Estimates for ideal, clean interfaces

MoSi2(001) on top of NaHF2(11-20) by surrogate r2SCAN+rVV10 (remark: this method failed a lab check: work of separation) → work of separation 0.68 J/m²
F-43m AlAs(110) on R-3m Bi2Se3(0001) by surrogate r2SCAN+rVV10 → work of separation 0.2 J/m²
Pd(001)/C49-type TiSi2(010) stack by surrogate r2SCAN+rVV10 (remark: this method has passed no lab check, and failed one on pairs that react) → work of separation 4.52 J/m²
In(110) on top of NiTe2(0001) by surrogate r2SCAN+rVV10 → work of separation 0.73 J/m²
Nb(110) on PbF2(110) (fluorite structure) by surrogate r2SCAN+rVV10 (remark: this method failed a lab check: a work of adhesion's change between two substrates) → work of separation 1.34 J/m²
I4/m Ta4N5(001) on P63/m Nb3S4(10-10) by surrogate r2SCAN+rVV10 → work of separation 2.23 J/m²
HfB2(0001) on top of RbO(013) by surrogate r2SCAN+rVV10 (remark: this method failed a lab check: work of separation) → work of separation 0.56 J/m²
Ta2B(001) on top of Sr3Ti2O7(001) by surrogate r2SCAN+rVV10 (remark: this method failed a lab check: work of separation) → work of separation 1.53 J/m²
Fd-3m ZnGa2O4(111) on Pbcn MgNb2O6(100) by surrogate r2SCAN+rVV10 → work of separation 3.1 J/m²
Fd-3m LaRh2(110) on Imm2 Cu2SnTe3(010) by surrogate r2SCAN+rVV10 → work of separation 1.91 J/m²
Ni(100) on top of Bi2Ru2O7(110) by surrogate r2SCAN+rVV10 → work of separation 2.58 J/m²
CuZn(110)/MoN(0001) stack by surrogate r2SCAN+rVV10 (remark: this method has passed no lab check, and failed one on pairs that react) → work of separation 2.37 J/m²
Fdd2 Ag2O3(110) on Cmc21 Ag5SbS4(110) by surrogate r2SCAN+rVV10 → work of separation 1.85 J/m²
HfPdSn(110) on top of BP(110) by surrogate r2SCAN+rVV10 → work of separation 2.45 J/m²
ZrSi2(010) on top of Ba2Nb5O9(001) by surrogate r2SCAN+rVV10 → work of separation 2 J/m²
Fm-3m Rh(100) on Pm-3m TbZn(110) by surrogate r2SCAN+rVV10 → work of separation 4.47 J/m²
Co(0001)/B-terminated TaB2(0001) stack by surrogate r2SCAN+rVV10 (remark: this method has passed no lab check, and failed one on pairs that react) → work of separation 4.39 J/m²
ZrNi3(10-11) on top of CoPt(101) by surrogate r2SCAN+rVV10 → work of separation 4.09 J/m²
bcc W(110) on top of BaSb2O6(10-11) by surrogate r2SCAN+rVV10 (remark: this method failed a lab check: work of separation) → work of separation 2.45 J/m²
Zr3AlN(001) on top of BaMoO3(111) by surrogate r2SCAN+rVV10 → work of separation 2.55 J/m²
TaC(100) on top of Zr3AlN(001) by surrogate r2SCAN+rVV10 → work of separation 2.97 J/m²
tetragonal MoO2(001) on top of BAs(100) by surrogate r2SCAN+rVV10 (remark: this method failed a lab check: work of separation) → work of separation 2.95 J/m²
PdAs2(100) on top of MgS(100) by surrogate r2SCAN+rVV10 (remark: this method failed a lab check: work of separation) → work of separation 0.42 J/m²
NiTe2(0001) on top of BP(100) by surrogate r2SCAN+rVV10 (remark: this method failed a lab check: work of separation) → work of separation 1.19 J/m²